Estimates, from a fitted model

compound | ML-estimated bandgap [eV]
CsDyBa0.2Sr0.8Se3 | 2.87
V3I8 | 1.17
CaZrTiS5 | 1.08
Pb0.36Li0.64Se | 1.08
Ca2 Fe1 Nb1 Te6 (P4mm) | 0.37
Ba3SnSc2Se8 | 1.61
Eu0.7Ca1.3Pb | 0.33
La0.96Sm0.04PS | 1.17